# Surrogate-model predictions (not first-principles results)

formula & symmetry & system & method & remark & result \\
\hline
Ta$_{8}$Cr$_{2}$Mo$_{2}$S$_{21}$ & C2/c & (001) slab & ML-RPBE & - & adsorption energy of H by RPBE -0.2 eV \\
monoclinic molybdenum dioxide (10$\bar{1}$)/ScPdSb (100) & - & - & ML-r2SCAN+rVV10 with HSE06 band edges & this method failed a lab check & electron barrier 0.6 eV \\
monoclinic bismuth vanadate (010)/silver thiophosphate (100) junction & - & - & ML-r2SCAN+rVV10 with HSE06 band edges & - & valence offset (film less substrate) -1.6 eV \\
KNaAuSeO$_{5}$ & C2/m & - & ML-r2SCAN, averaged at 300 K, over all directions & - & mean hole mass 5 mₑ \\